Approximate values from a learned model for possibly hypothetical materials.

Si2O3 (P-1) was studied in ML-r2SCAN+U, where its hole mass equals 1.5 m_e.
Within ML-r2SCAN+U, SrNiF4 (I4/mcm) is found to have a hole mass of 16 m_e.
Within ML-r2SCAN+U+rVV10, Rb2CsVCl6 (Fm-3m, #225) is found to have a hole mass of 11 m_e.
Within ML-r2SCAN, InBiO3 (Pnma, #62) is found to have a hole mass of 2.1 m_e.
In2Sn3S7 (P21/m) was studied in ML-r2SCAN, where its hole mass equals 0.7 m_e.
Y2BeO4 (I4/mmm) was studied in ML-r2SCAN, where its hole mass equals 1.4 m_e.
Within ML-r2SCAN+rVV10, NbSe2ICl (P-1, #2) is found to have a hole mass of 2.4 m_e.
Within ML-r2SCAN+rVV10, Tl2S3 (Cmc21, #36) is found to have a hole mass of 1.0 m_e.
Within ML-r2SCAN+rVV10, Ga2GeSe4 (R3m, #160) is found to have a hole mass of 0.7 m_e.
Within ML-r2SCAN+rVV10, H10C7N3O4 (Cc) is found to have a hole mass of 12 m_e.
C22H17N (C2, #5) was studied in ML-r2SCAN+rVV10, where its hole mass equals 9 m_e.
Ba3ScP3 (P21/m, #11) was studied in ML-r2SCAN+rVV10, where its hole mass equals 1.6 m_e.
Within ML-r2SCAN, Tl4P2O7 (Pmma, #51) is found to have a hole mass of 1.2 m_e.
YScH2Br4 (P-6m2, #187) was studied in ML-r2SCAN+rVV10, where its hole mass equals 1.4 m_e.
C10H6AgNO2 (C2/c) was studied in ML-r2SCAN+rVV10, where its hole mass equals 5 m_e.
Within ML-r2SCAN, Er2O2S (P-3m1, #164) is found to have a hole mass of 1.0 m_e.